Estimates, from a fitted model

# ML-estimated fundamental gap [electron-volts]; ML-estimated shear modulus [GPa]; ML-estimated coefficient of thermal conductivity [W/(cm K)]; ML-estimated bulk modulus B [GPa]
Pb0.94Mg0.06S 0.63, 29, 0.014, 52
C5Ce2K4O15 3.69, 25, 0.020, 52
Zn0.35Hg0.65Se 0.58, 19, 0.009, 56
AlP0.91Sb0.09 (F-43m, no. 216) 2.08, 46, 0.23, 87
Al4La2O9 5.87, 75, 0.058, 149
Ag3S4Sb 1.47, 12, 0.0049, 41.0
Al1.91Ge0.09O3 7.79, 130, 0.12, 225
MoS0.1Se1.9 1.52, 34, 0.23, 47.2
KSmSb4O12 3.55, 56, 0.040, 114
Al3Ca2O7Rb 5.88, 45, 0.023, 87
La8Lu2Te15 0.53, 26, 0.009, 54
Br9Ga2Rb3 3.90, 5.7, 0.0051, 11.6
Li0.8Zn0.6Ge1.4Ga0.2N3 3.36, 90, 0.14, 145
AlMgNO 5.40, 90, 0.17, 151
TbTi2O5 0.67, 70, 0.022, 156
CaInMg2N3 (P63/mmc, no. 194) 2.21, 66, 0.055, 106